Estimates from a network trained on simulations for possibly hypothetical materials (not calculations)

When a (20-21) slab of hexagonal Ni3Al2Sn in P6/mmm, No. 191 is calculated with ML-DFT (r2SCAN), the work function Φ is 4.5 eV.
We ran ML-DFT (PBEsol) on monoclinic Fe2InO4 in Cm, No. 8 and found that its static dielectric constant is 22.
We ran ML-r²SCAN+rVV10 on tetragonal Be2Cd8Ge5Te10S6 in I-4m2, No. 119 (remark: without LO-TO splitting) and found that its maximum zone-center phonon frequency (no LO-TO splitting) is 530 cm⁻¹.
We ran ML-r²SCAN+U on a (1-10) slab of triclinic Nd2Co(SeO4)2(TeO3)2 in P-1, No. 2 (from the bulk band edges) (remark: 4f levels left out) and found that its ionization potential (IP) is 6.6 eV.
We ran ML-r²SCAN with HSE06's shift on amorphous Bi64Mg36 oxide (remark: a learned potential made the glass; this method failed a lab check) and found that its estimated Tauc gap is 3.1 eV.
When monoclinic PbGe(NbO4)2 in C2/c, No. 15 is calculated with ML-hybrid DFT (HSE06), the ε∞ is 4.8.
When P on O's site in TiNbO3N in P21/c is calculated with an ML model of the study of a defect (r²SCAN, against HSE06's band edges) (remark: further charges may be stable), the defect formation energy for a midgap Fermi level, minimized over the allowed atomic chemical potentials is 2.6 eV.
We ran ML-hybrid DFT (HSE06) on the C_O defect in triclinic GdTaO4 in P-1, No. 2 (remark: further charges may be stable) and found that its (+/0) thermodynamic transition level above the valence band edge is 3.2 eV.
When AlS4 in P3121 is calculated with ML-r²SCAN+rVV10, the effective mass (holes) is 2.9 m_e.
We ran ML-r²SCAN+rVV10 on a (010) slab of monoclinic Ge3MgO in Cm, No. 8 and found that its surface energy per unit area is 1.2 J/m^2.
We ran ML-DFT (r2SCAN) on Zn and Al on each other's sites in ZnAl6SiP8 in P3m1 (charge: 0) and found that its defect formation energy E_form of a closely spaced antisite pair is 0.0 eV.
When bilayer HfZrSe4 is calculated with ML-r²SCAN+rVV10 (remark: this method failed a lab check), the work of separation is 0.29 J/m^2.
When trigonal KLiTcF6 in P-31c, No. 163 is calculated with ML-DFT (r2SCAN), the ε∞ is 2.1.
When amorphous Co0.64Ti0.2Si0.07P0.09 is calculated with ML-DFT (r2SCAN) (remark: a learned potential made the glass), the dens. is 7.3 g cm⁻³.
When monolayer SnO on Co(0001) is calculated with ML-r²SCAN+rVV10 with HSE06 band edges (remark: this method failed a lab check), the φBn is 1.6 eV.
We ran ML-hybrid DFT (HSE06) on tetragonal RbBeSb in P4/nmm, No. 129 and found that its ε∞ is 6.8.
When orthorhombic NaAlSe2 in Pna21, No. 33 is calculated with ML-DFT (r2SCAN), the electron band mass is 0.26 m_e.
When monoclinic Ba2LuO5 in P2/c, No. 13 is calculated with ML-DFT (r2SCAN), the G is 35 GPa.
When amorphous B0.71Ba0.29O1.355 is calculated with ML-r²SCAN+rVV10 (remark: a learned potential made the glass), the dens. is 3.6 g cm⁻³.
When Si-Na-Ti-O glass (cation ratio Si:Na:Ti = 78:17:5) is calculated with ML-r²SCAN+rVV10 (remark: a learned potential made the glass), the dens. is 2.3 g cm⁻³.
We ran ML-DFT (r2SCAN) on the (121) surface of KNaThTe3O12 in Pnma (from the bulk band edges) and found that its ionization potential (IP) is 7.3 eV.
When the Fe_Sn defect in tetragonal ZnSnP2 in I-42d, No. 122 (at the defect's most favorable μ limit) is calculated with ML-r²SCAN with HSE06 band edges (remark: further charges may be stable), the formation energy with the Fermi level at midgap is 1.6 eV.
When the (101) surface of CaCu2O4 in I41/amd is calculated with ML-r²SCAN+rVV10, the ionization potential (IP) is 5.0 eV.
When a (0001) slab of trigonal Ge2RuO6 in P-31m, No. 162 is calculated with ML-DFT (r2SCAN), the surface energy per unit area is 1.3 J/m^2.
When Na on Sr's site in Sr2NCl in R-3m is calculated with ML-r²SCAN+rVV10 with HSE06 band edges (remark: further charges may be stable), the acceptor ionization energy (0/-) is 0.9 eV.
We ran ML-HSE06, on the structure from r²SCANh on tetragonal Zr2Si3Pb2O14 in P42/mnm, No. 136 and found that its ε∞ (HSE06) is 3.9.
We ran ML-r²SCAN with HSE06 band edges on La on Sr's site in Sr2CdWO6 in I4/m (remark: further charges may be stable) and found that its (+/0) thermodynamic transition level above the valence band edge is 3.9 eV.
When tetragonal KInO2 in I-42d, No. 122 is calculated with ML-DFT (r2SCAN) (remark: without LO-TO splitting), the maximum zone-center phonon frequency (no LO-TO splitting) is 628 cm⁻¹.
When amorphous Ga18Ge10S72 is calculated with ML-hybrid DFT (HSE06) (remark: a learned potential made the glass), the estimated gap without tail states is 2.6 eV.
We ran ML-DFT (r2SCAN) on a (114) slab of tetragonal MoSi in I41/amd, No. 141 and found that its surface energy per unit area is 2.4 J/m^2.
When orthorhombic Sr3ZnO4(O2) in Cmc21, No. 36 is calculated with ML-r²SCAN+rVV10, the E_form is -2.2 eV per atom.
We ran ML-DFT (r2SCAN) on a Pd3Pb/CdS(0001) Schottky contact and found that its γ_int is 0.6 J/m^2.